Q: What does ML-r2SCAN+rVV10 with HSE06 band edges give for the Ta2Te3(20-1)/Mg2SiO4(101) contact (remark: this method failed a lab check)?
A: The n-type barrier height is 4.97 eV.

Task: estimate the ML-r2SCAN+rVV10 result for Sn3Th3Se (space group P4/mmm).
Answer: predicted energy gap 0.00 eV

Task: estimate the ML-r2SCAN+rVV10 with HSE06 band edges result for monolayer Sb2Te3 in contact with PdBi2 (remark: this method failed a lab check).
Answer: n-type barrier height -0.26 eV

Q: What does ML-r2SCAN and r2SCAN+rVV10 give for monoclinic silver lead uranium sulfide Ag2Pb2US6 (space group #12)?
A: The high-frequency dielectric constant ε_∞ is 8.8.

Q: What does ML-r²SCAN give for MnAlB (space group Pnma)?
A: The modulus of rigidity is 125 GPa.

Task: estimate the ML-r²SCAN result for orthorhombic Zn7Po6 (space group #25).
Answer: bulk modulus B 40.4 GPa

Q: What does ML-HSE give for triclinic magnesium iron oxide Mg2Fe2O5 (space group #1)?
A: The high-frequency dielectric constant ε_∞ is 4.23.

Q: What does ML-r2SCAN with HSE06's shift give for amorphous As20B27Se33Te20 (remark: a learned potential made the glass; this method failed a lab check)?
A: The predicted Tauc bandgap E_g is 1.46 eV.

Q: What does ML-r²SCAN give for tetragonal CaZrTa2Nb4 intermetallic (space group #123)?
A: The bulk modulus B is 104 GPa.

Task: estimate the ML-r2SCAN+rVV10 result for monolayer ZrS3 in contact with HfN(100).
Answer: rigid work of separation 3.63 J/m2

Q: What does ML-HSE give for a (110)-oriented monoclinic Na2PbO6Mo surface (space group #15) (from the bulk band edges)?
A: The valence band maximum below the vacuum level is 7.86 eV.

Q: What does ML-r²SCAN give for a (010)-oriented orthorhombic Al2MgC3S10 surface (space group #38)?
A: The valence band maximum below the vacuum level is 6.07 eV.

Task: estimate the ML-r2SCAN+rVV10 with HSE06 band edges result for P63/mmc WB2(0001) on I-42d ZnSnP2(110) (remark: this method failed a lab check).
Answer: n-type barrier height 0.78 eV

Q: What does ML-r²SCAN give for a dilute Si solute in Zr (space group P63/mmc)?
A: The ΔH_sol (elemental solute reference) is -0.98 eV.

Task: estimate the ML-r2SCAN+rVV10 result for monoclinic thallium niobium oxide Tl2Nb4O11 (space group #15).
Answer: m_h 2.27 m₀

Task: estimate the ML-r2SCAN with HSE06 band edges result for selenium on the sulfur site in orthorhombic TcCu3Se2S2 (space group #35) (at the chemical potential limit most favorable to the defect) (remark: further charges may be stable).
Answer: midgap formation energy -0.04 eV

Task: estimate the ML-r²SCAN result for a (100)-oriented orthorhombic strontium osmium oxide Sr2OsO5 surface (space group #62).
Answer: surface energy σ 0.75 J/m2

Task: estimate the ML-HSE06 + SOC result for the junction between In0.875Ga0.125As0.8125P0.1875 and In0.75Ga0.25As0.3125P0.6875 grown on GaAs(001) (remark: this method failed a lab check).
Answer: valence band offset ΔE_v (positive if lower in In0.75Ga0.25As0.3125P0.6875) 0.35 eV

Task: estimate the ML-r²SCAN result for Zr dissolved in Ru at 400 K.
Answer: free energy of grain boundary segregation -0.68 eV

Q: What does ML-r2SCAN+U give for monoclinic Hg4Cu4SO7 (space group #5)?
A: The predicted energy gap is 1.09 eV.

Q: What does ML-r2SCAN+U give for orthorhombic barium cobalt niobium oxide Ba4CoNbO8 (space group #20)?
A: The static dielectric constant κ is 26.1.

Q: What does ML-r2SCAN, quasi-harmonic to first order give for fergusonite samarium niobate?
A: The α_V/3 at room temperature (r2SCAN) is 10.9 10⁻⁶/K.

Q: What does ML-HSE give for monoclinic Ba2B3Au3Se10 (space group #14)?
A: The high-frequency dielectric constant ε_∞ is 6.79.

Task: estimate the ML-r²SCAN result for CaSi on N-terminated diamond(001).
Answer: specific interface energy γ_i 1.94 J/m2